Estimates from a network trained on simulations for known or invented materials

[ML-r2SCAN+U] ZnGaMoF6 (P312) (remark: without LO-TO splitting): highest optical phonon frequency at Γ = 493 1/cm